Machine-learning estimates, not calculations

Crystal  System  Method  Remark  (−2/−1) level relative to the valence band maximum [eV]
θ-Al2O3  hafnium–zinc defect pair (Hf_Al–Zn_Al)  ML-estimated HSE06  shallow levels aren't counted  6.19